Estimated by a model fitted to DFT

{"formula": "P63/mmc Mo2GaC(10-10) on Fm-3m NaBr(110)", "xc": "estimated r²SCAN+rVV10", "remark": "this method failed a lab check: work of separation", "interfacial work of separation [J/m^2]": 0.33}
{"formula": "Fd-3m PrPt2(110) on Pnma CaTiO3(001)", "xc": "estimated r²SCAN+rVV10", "remark": "this method failed a lab check: work of separation", "interfacial work of separation [J/m^2]": 1.81}
{"formula": "Ni (111) [Fm-3m] on ZnO (0001)A [P63mc]", "xc": "estimated r²SCAN+rVV10", "remark": "this method failed a lab check: work of separation", "interfacial work of separation [J/m^2]": 2.41}
{"formula": "YNi2 (100) [Fd-3m] on BaSnF6 (10-10) [R-3]", "xc": "estimated r²SCAN+rVV10", "remark": "this method failed a lab check: work of separation", "interfacial work of separation [J/m^2]": 3.51}
{"formula": "Ga2AsP (100) [P-4m2] [zincblende (110)] on ZnO (11-20) [P63mc]", "xc": "estimated r²SCAN+rVV10", "interfacial work of separation [J/m^2]": 1.21}
{"formula": "I41/amd Sn(110) on Pm-3m SrHg(111)", "xc": "estimated r²SCAN+rVV10", "interfacial work of separation [J/m^2]": 1.65}
{"formula": "Pm-3m VTc(110) on R-3m B13C2(01-12)", "xc": "estimated r²SCAN+rVV10", "interfacial work of separation [J/m^2]": 4.58}
{"formula": "Th2N2Te (103) [I4/mmm] on Cs2GeF6 (110) [Fm-3m]", "xc": "estimated r²SCAN+rVV10", "interfacial work of separation [J/m^2]": 0.61}
{"formula": "V3B4 (112) [Immm] on Ba2ZnAs2 (010) [Ibam]", "xc": "estimated r²SCAN+rVV10", "remark": "this method failed a lab check: work of separation", "interfacial work of separation [J/m^2]": 1.16}
{"formula": "Au (100) [Fm-3m] on TiSb2 (101) [I4/mcm]", "xc": "estimated r²SCAN+rVV10", "interfacial work of separation [J/m^2]": 2.07}
{"formula": "PtP2 (110) [Pa-3] on PbBi2S4 (001) [Pnma]", "xc": "estimated r²SCAN+rVV10", "interfacial work of separation [J/m^2]": 1.27}
{"formula": "NbSi2 (10-10) [P6222] on Pt2Ge (10-10) [P-62m]", "xc": "estimated r²SCAN+rVV10", "interfacial work of separation [J/m^2]": 3.91}